crystal  symmetry  functional  m_e* [m0]
Gd3PtAlO7  P63  ML-r2SCAN meta-GGA  3.3
Cs2AgAl3F12  R-3m  ML-r2SCAN meta-GGA  0.59